Machine-learning estimates, not calculations

β-SiC, Al at the Si position next to Cl at the C position by estimated HSE → association energy for neutral pair from neutral constituents (energy released on pairing) 3.36 eV
zinc-blende CdTe, migration of the N interstitial, singly negative by ML-predicted HSE → migration barrier 1.08 eV